Estimates for ideal, clean interfaces

compound  theory  remark  result
Mg(0001) on Sr-ended SrZrO3(010) (orthorhombic perovskite structure)  ML-r2SCAN+rVV10  this method failed a lab check: a work of adhesion's change between two substrates  interfacial cleavage energy 0.7 J m-2
AgInS₂(101) [I4̄2d] with a MnPt(001) [P4/mmm] overlayer  ML-r2SCAN+rVV10  this method failed a lab check: work of separation  work of separation (WoS) 2.2 J m-2
SrS(100) [Fm3̄m] with an YbSi₂(112̄0) [P6/mmm] overlayer  ML-r2SCAN+rVV10  this method failed a lab check: work of separation  work of separation (WoS) 0.8 J m-2
R-3m Sb2Te2Se(0001) on Fm-3m GeTe(111)  ML-r2SCAN+rVV10  -  work of separation (WoS) 0.4 J m-2
Pbam Ru5Si3(110) on R-3m Bi(0001)  ML-r2SCAN+rVV10  -  work of separation (WoS) 1.7 J m-2
P4/mmm FePt(001) on Pm-3m TmAu(100)  ML-r2SCAN+rVV10  -  work of separation (WoS) 3.8 J m-2
Fm-3m Pd(100) on I4/m Nb21S8(110)  ML-r2SCAN+rVV10  -  work of separation (WoS) 4.7 J m-2
Sr₃Ti₂O₇(001) [I4/mmm] with a CaTiO₃(010) [Pnma] overlayer  ML-r2SCAN+rVV10  -  work of separation (WoS) 2.8 J m-2
Ca(001) bonded to WO₂(100)  ML-r2SCAN+rVV10  this method has passed no lab check, and failed one on pairs that react  interfacial cleavage energy 2.2 J m-2
Pm-3m TiIr3(110) on F-43m GaAs(100)  ML-r2SCAN+rVV10  this method failed a lab check: work of separation  work of separation (WoS) 3.2 J m-2
R-3m NaTmS2(0001) on I41/amd ScVO4(100)  ML-r2SCAN+rVV10  -  work of separation (WoS) 0.4 J m-2
Hf₅Ge₃(101̄0) [P6₃/mcm] with a W(100) [Im3̄m] overlayer  ML-r2SCAN+rVV10  -  work of separation (WoS) 5.3 J m-2
La₂O₂Se(0001) [P3̄m1] with a Nb₂Se(001) [C2/m] overlayer  ML-r2SCAN+rVV10  this method failed a lab check: work of separation  work of separation (WoS) 1 J m-2
RuP₂(001) [Pnnm] with an YNi₂(111) [Fd3̄m] overlayer  ML-r2SCAN+rVV10  this method failed a lab check: work of separation  work of separation (WoS) 3.5 J m-2
SiO₂(101̄0) [P3₂21] with a Nb₃Si(110) [P4₂/n] overlayer  ML-r2SCAN+rVV10  this method failed a lab check: work of separation  work of separation (WoS) 3.6 J m-2
SrMoO₄(001) [I4₁/a] with a TiN(100) [Fm3̄m] overlayer  ML-r2SCAN+rVV10  this method failed a lab check: work of separation  work of separation (WoS) 0.7 J m-2
Ir(001) bonded to AlPO₄(101̄2)  ML-r2SCAN+rVV10  this method failed a lab check: a work of adhesion's change between two substrates  interfacial cleavage energy 0.9 J m-2
RbSmO₂(0001) [R3̄m] with a Cu₂CdSnTe₄(103) [I4̄2m] overlayer  ML-r2SCAN+rVV10  -  work of separation (WoS) 0.5 J m-2
BaNbO₃(100) [Pm3̄m] with a CuAu₃(100) [Pm3̄m] overlayer  ML-r2SCAN+rVV10  -  work of separation (WoS) 1.8 J m-2
Ru(101̄1) [P6₃/mmc] with a NiAl(110) [Pm3̄m] overlayer  ML-r2SCAN+rVV10  -  work of separation (WoS) 4.3 J m-2
P-3m1 NiTe2(0001) on Ccce AuSn4(110)  ML-r2SCAN+rVV10  -  work of separation (WoS) 0.6 J m-2
InGaN₂(010) [Pmc2₁] [wurtzite (10-10)] with a FePt(100) [P4/mmm] overlayer  ML-r2SCAN+rVV10  this method failed a lab check: work of separation  work of separation (WoS) 2.4 J m-2
NbGe₂(0001) [P6₂22] with a Cu₂SnTe₃(010) [Imm2] overlayer  ML-r2SCAN+rVV10  -  work of separation (WoS) 1.3 J m-2
BiInO₃(110) [Pna2₁] with a RuP₂(101) [Pnnm] overlayer  ML-r2SCAN+rVV10  -  work of separation (WoS) 1.3 J m-2